Estimates from a network trained on simulations for known or invented materials (not first-principles results)

Crystal, Functional, Remark, Electron barrier [eV]
Ag(110) contact to 1L GaTe, ML-r²SCAN+rVV10 with HSE06 band edges, this method failed a lab check, 0.39
NbSe2 contact to 1L HfS2, ML-r²SCAN+rVV10 with HSE06 band edges, this method failed a lab check, 0.83
Ga(010) contact to 1L GaTe, ML-r²SCAN+rVV10 with HSE06 band edges, this method failed a lab check, 0.66
monolayer α-In2Se3 (octahedral In down) on Au(111), ML-r²SCAN+rVV10 with HSE06 band edges, this method failed a lab check, -0.43
ZrSiSe contact to 1L ZrNCl, ML-r²SCAN+rVV10 with HSE06 band edges, this method failed a lab check, 0.37
NiAl(110) contact to 1L WS2, ML-r²SCAN+rVV10 with HSE06 band edges, this method failed a lab check, 0.68
Bi(01-12) contact to 1L antimonene, ML-r²SCAN+rVV10 with HSE06 band edges, this method failed a lab check, 0.72
monolayer PbI2 on Ag(100), ML-r²SCAN+rVV10 with HSE06 band edges, this method failed a lab check, -0.25